Estimated by a model fitted to DFT

cubic Li(100)/tetragonal CoSn2(110)
functional: surrogate r2SCAN+rVV10
work of separation per unit area: 1.91 J/m^2

I4/m Nb4N5(001) on Pnma ZrGe(010)
functional: surrogate r2SCAN+rVV10
work of separation per unit area: 2.26 J/m^2